# Neural-network predictions for known or invented materials

When Gd3BrCl7 (P1) is calculated with ML-r²SCAN+U+rVV10, the effective hole mass is 11 mₑ.
We ran ML-r²SCAN+U on monoclinic HV(SO₄)₂ (C2/m) and found that its effective hole mass is 6 mₑ.
We ran ML-DFT (r2SCAN) on orthorhombic AcMgH₅ (Cmcm) and found that its effective hole mass is 0.7 mₑ.
We ran ML-r²SCAN+rVV10 on Ge20BH26N13 (P42/mnm) and found that its effective hole mass is 1.9 mₑ.
We ran ML-r²SCAN+U+rVV10 on tetragonal CaLaTcMoO₆ (P4) and found that its effective hole mass is 4 mₑ.
When AgAl2PSe2 (I-4m2) is calculated with ML-r²SCAN+rVV10, the effective hole mass is 1.1 mₑ.
We ran ML-DFT (r2SCAN) on orthorhombic Sm₂SnO₅ (Pbam) and found that its effective hole mass is 2.6 mₑ.
We ran ML-DFT (r2SCAN) on CuH4C4O6 (I222) and found that its effective hole mass is 9 mₑ.
When Ga15Ge2S15 (P-1) is calculated with ML-DFT (r2SCAN), the effective hole mass is 1.5 mₑ.
When monoclinic CsKNi(SeN)₄ (C2/c) is calculated with ML-DFT (r2SCAN), the effective hole mass is 2.9 mₑ.
When triclinic Ag₃Mn(TaO₄)₂ (P1̄) is calculated with ML-r²SCAN+U, the effective hole mass is 5 mₑ.
When Sb2AuAlS5 (Cmc21) is calculated with ML-DFT (r2SCAN), the effective hole mass is 0.9 mₑ.
We ran ML-DFT (r2SCAN) on cubic HfSi₂₇Ge₂C₂₇ (F4̄3m) and found that its effective hole mass is 0.9 mₑ.
When Si9Sn2H7ClO7 (P1) is calculated with ML-r²SCAN+rVV10, the effective hole mass is 2.1 mₑ.
We ran ML-r²SCAN+rVV10 on K9Rb2Ca2Zn3Br21 (I4/mcm) and found that its effective hole mass is 5 mₑ.
We ran ML-DFT (r2SCAN) on rhombohedral KPbInMoO₆ (R3) and found that its effective hole mass is 2.4 mₑ.
We ran ML-r²SCAN+rVV10 on triclinic Zr₃GaSe₉S₂ (P1̄) and found that its effective hole mass is 2.1 mₑ.
We ran ML-DFT (r2SCAN) on tetragonal Rb₄Cd₃F₁₀ (I4/mmm) and found that its effective hole mass is 1.8 mₑ.
We ran ML-HSE06 with spin-orbit coupling where it matters, averaged at 300 K, over all directions on monoclinic SrTa₂S₆ (C2/m) and found that its average hole effective mass (HSE06) is 0.8 mₑ.
We ran ML-DFT (r2SCAN) on triclinic Th₃Al₂₄Ga₇Sb₂As₃N₃₂ (P1̄) and found that its effective hole mass is 2.5 mₑ.
When orthorhombic AuCrS₂ (Ibam) is calculated with ML-r²SCAN+rVV10, the effective hole mass is 0.7 mₑ.
We ran ML-r²SCAN+rVV10 on triclinic MgAl₂Cr₂SnS₈ (P1) and found that its effective hole mass is 4 mₑ.
When orthorhombic ThTaN₃ (Pmn2₁) is calculated with ML-DFT (r2SCAN), the effective hole mass is 1.0 mₑ.
We ran ML-r²SCAN+rVV10 on triclinic SnPtSe₂S₂ (P1̄) and found that its effective hole mass is 0.9 mₑ.